README: all listed values are machine-learned estimates of what the stated method would give and should not be cited as calculations or measurements. Some random noise has been added.

Entry for interstitial Zr trapped by a dopant-vacancy complex of composition N2V in silicon: estimated HSE06 trapping energy (energy released when the neutral cluster binds one more neutral interstitial) = 3.5 eV.
What does estimated HSE06 give for the pair stabilization energy (energy saved by combining two neutral defects into a neutral complex) of a complex of one Pd atom in place of a host Ge atom and a substitutional Cl atom at nearest-neighbour separation in germanium? 2.2 eV.
We consider a single Na interstitial captured by a vacancy left by a missing Ga atom in zinc-blende GaSb, for which the estimated HSE06 binding energy (cost of moving the two defects far apart, all species neutral) is 1.2 eV.
Next is a single Si vacancy and Br on the C sublattice on neighbouring sites in SiC (F-43m), where estimated HSE06 puts the binding energy (neutral pair relative to its separate neutral parts, positive if bound) at 6.4 eV.
Checked the estimated HSE06 pair binding energy for one Zr atom in an interstitial position and H on the Si sublattice side by side in SiGe, ordered as zinc blende (the real alloy is random) (remark: all defects neutral) and got 3.02 eV.
